Estimates for ideal, clean interfaces

At the ML-estimated r2SCAN+rVV10 level, F-43m BAs(110) on Pnma SrY2O4(001) shows a work of separation per unit area of 1.55 J/m^2. At the ML-estimated r2SCAN+rVV10 level, niobium arsenide (101) on a SrGd2O4(100) substrate (remark: this method failed a lab check: work of separation) shows a work of separation per unit area of 1.19 J/m^2. According to ML-estimated r2SCAN+rVV10, F-43m AlSb(100) on Pm-3m CsBr(100) has a work of separation per unit area of 0.93 J/m^2. According to ML-estimated r2SCAN+rVV10, Bi4Se3(0001) on a calcium iodide (0001) substrate (remark: this method failed a lab check: work of separation) has a work of separation per unit area of 0.24 J/m^2.